{"compound": "hexagonal TaB2(0001)/tetragonal InGaAs2(100) [zincblende (110)] junction, coincidence cell 2", "method": "ML-r2SCAN+rVV10", "remark": "this method failed a lab check", "work per unit area to separate the interface into two free surfaces [J m⁻²]": 2.88}
{"compound": "β-SiB3(110)/cubic GeTe(100) junction", "method": "ML-r2SCAN+rVV10", "remark": "this method failed a lab check", "work per unit area to separate the interface into two free surfaces [J m⁻²]": 1.76}
{"compound": "cubic HfB12(111)/delafossite PtCoO2(01-12) junction", "method": "ML-r2SCAN+rVV10", "remark": "this method failed a lab check", "work per unit area to separate the interface into two free surfaces [J m⁻²]": 3.26}
{"compound": "hexagonal WC(10-10)/Sb2O5(100) [P212121] junction", "method": "ML-r2SCAN+rVV10", "remark": "this method failed a lab check", "work per unit area to separate the interface into two free surfaces [J m⁻²]": 1.98}
{"compound": "cubic CsPbBr3(100)/SiO2(001) [I-42d] junction", "method": "ML-r2SCAN+rVV10", "remark": "this method failed a lab check", "work per unit area to separate the interface into two free surfaces [J m⁻²]": 1.31}
{"compound": "hexagonal Sm(0001)/hexagonal InGaO3(10-12) junction", "method": "ML-r2SCAN+rVV10", "remark": "this method failed a lab check", "work per unit area to separate the interface into two free surfaces [J m⁻²]": 3.96}
{"compound": "tetragonal Nb4N5(100)/monoclinic Ba2ZnO3(001) junction", "method": "ML-r2SCAN+rVV10", "remark": "this method failed a lab check", "work per unit area to separate the interface into two free surfaces [J m⁻²]": 1.62}
{"compound": "hexagonal AuSn(0001)/tetragonal SnO2(100) junction", "method": "ML-r2SCAN+rVV10", "remark": "this method failed a lab check", "work per unit area to separate the interface into two free surfaces [J m⁻²]": 1.00}
{"compound": "paraelectric BaAl2O4(0001)/bcc Ta(110) junction, coincidence cell 2", "method": "ML-r2SCAN+rVV10", "remark": "this method failed a lab check", "work per unit area to separate the interface into two free surfaces [J m⁻²]": 2.27}
{"compound": "tetragonal LaOF(100)/GaSe(0001) [P63/mmc] junction", "method": "ML-r2SCAN+rVV10", "remark": "this method failed a lab check", "work per unit area to separate the interface into two free surfaces [J m⁻²]": 0.32}
{"compound": "NaCl-type ThGe(100)/fcc Au(100) junction", "method": "ML-r2SCAN+rVV10", "remark": "this method failed a lab check", "work per unit area to separate the interface into two free surfaces [J m⁻²]": 2.44}
{"compound": "orthorhombic CrB(010)/orthorhombic PdP2O6(210) junction", "method": "ML-r2SCAN+rVV10", "remark": "this method failed a lab check", "work per unit area to separate the interface into two free surfaces [J m⁻²]": 2.30}
{"compound": "R-3m LaSb5O12(10-14) on Fd-3m La2Zr2O7(110)", "method": "ML-r2SCAN+rVV10", "remark": "this method failed a lab check", "work per unit area to separate the interface into two free surfaces [J m⁻²]": 1.29}
{"compound": "tetragonal CrO2(100)/cubic PbS(100) junction", "method": "ML-r2SCAN+rVV10", "remark": "this method failed a lab check", "work per unit area to separate the interface into two free surfaces [J m⁻²]": 0.71}
{"compound": "R-3m CdCN2(01-12) on Fm-3m MgS(100)", "method": "ML-r2SCAN+rVV10", "remark": "this method failed a lab check", "work per unit area to separate the interface into two free surfaces [J m⁻²]": 0.57}
{"compound": "I4/mmm TiAl3(112) on Pnma BaH2(001), fit 2", "method": "ML-r2SCAN+rVV10", "remark": "this method failed a lab check", "work per unit area to separate the interface into two free surfaces [J m⁻²]": 1.02}